{"compound": "Mg12AlGaPd2", "space_group": "P-3m1, #164", "method": "ML-r2SCAN", "shear modulus of elasticity [GPa]": 26.3}
{"compound": "amorphous BeO/SiGe", "method": "ML-r²SCAN with hybrid band edges", "remark": "a learned potential made the glass; this method failed a lab check", "conduction band offset (BeO relative to SiGe) [eV]": 3.56}
{"compound": "Ba2PaVO6", "space_group": "Fm-3m", "method": "ML-r2SCAN", "estimated band gap [eV]": 0.55}
{"compound": "S in the Ti matrix (T = 550 K)", "method": "ML-r2SCAN", "grain boundary segregation free energy [eV]": -0.50}
{"compound": "Li3Cr2(P2O7)2", "space_group": "P1", "method": "ML-HSE06", "estimated band gap [eV]": 3.16}
{"compound": "BaAl2Fe2O7", "space_group": "P4_2/mnm, #136", "system": "(0 0 1) slab", "method": "ML-r²SCAN+U", "surface energy per unit area [J/m^2]": 1.12}
{"compound": "HgCaSe2", "space_group": "P-4m2, #115", "system": "Se_Ca defect", "method": "ML-DD-RSH-CAM", "remark": "further charges may be stable", "transition level ε(+/0) measured from the VBM [eV]": 0.95}
{"compound": "Rb3AuH4", "space_group": "Pmmn, #59", "system": "(0 0 1) slab", "method": "ML-r²SCAN+rVV10", "ionization potential (IP) [eV]": 3.16}
{"compound": "Cu6TaNbSe8", "space_group": "F-43m, #216", "system": "V_Se defect", "method": "ML-DD-RSH-CAM", "remark": "further charges may be stable", "transition level ε(+/0) measured from the VBM [eV]": 1.22}
{"compound": "ZrZn2/InGaP2 (001) interface", "method": "ML-r²SCAN with HSE06 band edges", "remark": "this method failed a lab check", "n-type SBH [eV]": 0.71}
{"compound": "amorphous Al2O3 with a crystalline V3Pb metal gate", "method": "ML-r2SCAN", "remark": "a learned potential made the glass", "unrelaxed Wad [J/m^2]": 1.62}
{"compound": "Ni6In2O9", "space_group": "R-3, #148", "system": "(0001) slab", "method": "ML-r²SCAN+U", "ionization potential (IP) [eV]": 5.13}